Output of a DFT surrogate for real and hypothetical materials

## cubic lanthanum dititanate (space group Fd-3m), (1 1 0) surface
ML-DFT-r2SCAN results
energy of occupied surface states above the valence band maximum: 0.199 eV

## orthorhombic MgCoGeO4 (space group Pnma), temp. 300 K
ML-r²SCAN+U results
lattice thermal conductivity: 7.9 W/mK

## Y6Al4Ni2Sn4IrRh (space group Amm2)
ML-DFT-r2SCAN results
cohesive energy per atom: 4.95 eV/atom

## triclinic SrZnNi(AsO4)2 (space group P-1), (1 0 0) surface
ML-r²SCAN+U results
predicted electronic band gap of the surface: 3.17 eV